Output of a DFT surrogate for known or invented materials (not simulated directly).

With ML-r²SCAN+rVV10, we obtain for NpOBr (P4/nmm) a hole mass of 11.7 m_e.
Calculations on V2PbF12 (No. 5) with ML-r²SCAN+rVV10 yield a hole mass of 5.2 m_e.
With ML-r²SCAN+rVV10, we obtain for C14H10ClP3Cu (No. 2) a hole mass of 11.9 m_e.
With ML-r²SCAN+rVV10, we obtain for Ge22H44Cl2O4 (No. 2) a hole mass of 4.5 m_e.